AcLi24S6NO31 [I-4m2], oxygen interstitial (O_i) / ML-DFT-HSE06 (remark: further charges may be stable) / acceptor level (0/-) above Ev: 2.55 eV
MgCu2GeTe4 [I-42m], lithium incorporated on the magnesium sublattice (Li_Mg) / ML-r2SCAN+rVV10 with HSE06 band edges (remark: further charges may be stable) / acceptor level (0/-) above Ev: 0.04 eV
silicon disulfide [P21/c], gallium incorporated on the silicon sublattice (Ga_Si) / ML-r2SCAN with HSE06 band edges (remark: further charges may be stable) / acceptor level (0/-) above Ev: 1.10 eV
calcium magnesium carbonate [R-3], iodine incorporated on the oxygen sublattice (I_O) / ML-DFT-HSE06 (remark: further charges may be stable) / acceptor level (0/-) above Ev: 4.78 eV
Al2Ca3As4 [C2/c], calcium on the aluminum site (Ca_Al) / ML-r2SCAN with HSE06 band edges (remark: further charges may be stable) / acceptor level (0/-) above Ev: 0.03 eV
TlMgCl3 [P63/mmc], Cl vacancy / ML-DD-RSH-CAM (remark: further charges may be stable) / acceptor level (0/-) above Ev: 5.07 eV
cubic dysprosium oxide, promethium incorporated on the dysprosium sublattice (Pm_Dy) / ML-r2SCAN with HSE06 band edges (remark: further charges may be stable; 4f levels left out) / acceptor level (0/-) above Ev: 5.36 eV
beryllium phosphorus nitride [P21/m], nitrogen interstitial (N_i) / ML-r2SCAN with HSE06 band edges (remark: further charges may be stable) / acceptor level (0/-) above Ev: 2.67 eV
La2BaO4 [Fd-3m], zirconium incorporated on the lanthanum sublattice (Zr_La) / ML-DFT-HSE06 (remark: further charges may be stable) / acceptor level (0/-) above Ev: 4.90 eV
BaGa2Si2O8 [C2/c], Ca on Ba's site / ML-r2SCAN with HSE06 band edges (remark: further charges may be stable) / acceptor level (0/-) above Ev: 5.90 eV
molybdenum diselenide [R3m], arsenic incorporated on the selenium sublattice (As_Se) / ML-r2SCAN+rVV10 with HSE06 band edges (remark: further charges may be stable) / acceptor level (0/-) above Ev: 0.04 eV
Tl4B6As5P5 [P3m1], silicon incorporated on the phosphorus sublattice (Si_P) / ML-DFT-HSE06 (remark: further charges may be stable) / acceptor level (0/-) above Ev: 0.03 eV
ordered Ba3AlAs1.5P1.5 [Cmce], oxygen incorporated on the phosphorus sublattice (O_P) / ML-DFT-HSE06 (remark: further charges may be stable) / acceptor level (0/-) above Ev: 1.44 eV
calcium thioaluminate [P4/nbm], beryllium incorporated on the aluminum sublattice (Be_Al) / ML-DFT-HSE06 (remark: further charges may be stable) / acceptor level (0/-) above Ev: 0.65 eV
strontium orthogermanate [Fddd], indium incorporated on the germanium sublattice (In_Ge) / ML-r2SCAN with HSE06 band edges (remark: further charges may be stable) / acceptor level (0/-) above Ev: 1.93 eV
AgAuF5 [P-1], Ag on F's site / ML-r2SCAN with HSE06 band edges (remark: further charges may be stable) / acceptor level (0/-) above Ev: 2.08 eV
PuTl2S3 [P21/m], plutonium on the sulfur site (Pu_S) / ML-r2SCAN+rVV10 with HSE06 band edges (remark: further charges may be stable) / acceptor level (0/-) above Ev: 0.77 eV
monoclinic calcium gallate, chromium incorporated on the gallium sublattice (Cr_Ga) / ML-DFT-HSE06 (remark: further charges may be stable) / acceptor level (0/-) above Ev: 4.61 eV
6H-Ta2Ba4O9 [P63/m], tungsten incorporated on the tantalum sublattice (W_Ta) / ML-r2SCAN with HSE06 band edges (remark: further charges may be stable) / acceptor level (0/-) above Ev: 4.58 eV
Sn2BeMgAs4 [I-4], lithium incorporated on the beryllium sublattice (Li_Be) / ML-r2SCAN+rVV10 with HSE06 band edges (remark: further charges may be stable) / acceptor level (0/-) above Ev: 0.03 eV
K3OI [Pm-3m], I vacancy / ML-r2SCAN+rVV10 with HSE06 band edges (remark: further charges may be stable) / acceptor level (0/-) above Ev: 2.10 eV
MgZn3O4 [Cm], F on O's site / ML-DFT-HSE06 (remark: further charges may be stable) / acceptor level (0/-) above Ev: 3.42 eV
AgAlSnSe4 [I-4], Cl on Se's site / ML-DD-RSH-CAM (remark: further charges may be stable) / acceptor level (0/-) above Ev: 1.77 eV
germanium disulfide [I41/acd], aluminum incorporated on the germanium sublattice (Al_Ge) / ML-r2SCAN+rVV10 with HSE06 band edges (remark: further charges may be stable) / acceptor level (0/-) above Ev: 0.96 eV
ZnCs2Se2 [Ibam], bismuth incorporated on the selenium sublattice (Bi_Se) / ML-r2SCAN+rVV10 with HSE06 band edges (remark: further charges may be stable) / acceptor level (0/-) above Ev: 1.64 eV
CaZrS3 [Pnma], Nb on Zr's site / ML-r2SCAN with HSE06 band edges (remark: further charges may be stable) / acceptor level (0/-) above Ev: 1.72 eV
Ga3ScSb4 [P-43m], interstitial Sb / ML-r2SCAN+rVV10 with HSE06 band edges (remark: further charges may be stable) / acceptor level (0/-) above Ev: 0.65 eV
Ca4V3Co3O16 [Pbca], O vacancy / ML-r2SCAN with HSE06 band edges (remark: further charges may be stable) / acceptor level (0/-) above Ev: 2.80 eV
Sr2SiO4 [P-3m1], Al on Si's site / ML-r2SCAN with HSE06 band edges (remark: further charges may be stable) / acceptor level (0/-) above Ev: 1.57 eV
SnSr2 [Pnma], sodium incorporated on the strontium sublattice (Na_Sr) / ML-DFT-HSE06 (remark: further charges may be stable) / acceptor level (0/-) above Ev: 0.00 eV
Cs2Cu2ThS4 [C2/m], P on Th's site / ML-r2SCAN+rVV10 with HSE06 band edges (remark: further charges may be stable) / acceptor level (0/-) above Ev: 0.90 eV
HfLi6K2Te6 [R-3], vacancy on the tellurium sublattice (V_Te) / ML-r2SCAN with HSE06 band edges (remark: further charges may be stable) / acceptor level (0/-) above Ev: 2.25 eV